Estimates, from a fitted model

For each compound: ML-estimated lattice constant a [Å]; ML-estimated shear modulus G [GPa]; ML-estimated Debye characteristic temperature [kelvins]; ML-estimated bulk modulus K [gigapascals]
Sc₃Ti₃O [Fd-3m]: 8.88 51 417 110
FeSnH₁₂S₆F₆ [R-3]: 10.20 7.9 244 16
NdSr₄Cu₃O₁₂ [Im-3]: 6.32 54 418 120
Hf₀.₂₉Ru₀.₇₁Se₂ [Pa-3]: 7.17 49.6 282 100
Pt0.9Fe0.1 [Fm-3m]: 7.15 80 253 270
GdRh₆Si₄ [P-6m2]: 6.99 96 397 200
Nd3FeN [Pm-3m]: 5.678 30.1 214 68
ZrSi2Co2 [I4/mmm]: 3.734 109 537 180
La₀.₀₂Ce₀.₉₈As₂Cu₁.₁₁ [P4/nmm]: 4.188 43.5 273 90
BaCrTiP₃O₁₂ [R-3]: 7.49 49.0 478 75
La₀.₉₄Ru₂.₉₁Au₀.₀₉B₂ [P6/mmm]: 5.773 92 382 210
AlBaHSn [P3m1]: 4.533 29.9 284 40
Mn₂IrIn [I-4m2]: 5.128 59 280 130
Cr₆W₆N [Fd-3m]: 8.48 125 375 300
Li₃Fe₂ [R-3m]: 4.689 19.6 352 44
Pt₀.₉₅Ag₀.₀₅Sn₀.₈₅Ge₀.₁₂Bi₀.₀₃₅ [P6₃/mmc]: 5.930 42.0 217 140
NdGaRh [P4/nmm]: 6.146 26.0 213 90
TiCoSb₀.₆₇Sn₀.₃₃ [F-43m]: 5.826 74 397 130
EuMo₆Te₈ [R-3]: 10.74 22.7 180 47
HfV2Ge4 [I4/mmm]: 6.34 95 405 140
Pr₂AlBi [P4/nmm]: 5.422 28.7 203 55
NdGePOs [P4/nmm]: 4.215 58 296 140
MnNd₂PdO₅ [P4/mbm]: 7.10 60 365 140
Lu2Ru2O7 [Fd-3m]: 10.58 87 449 210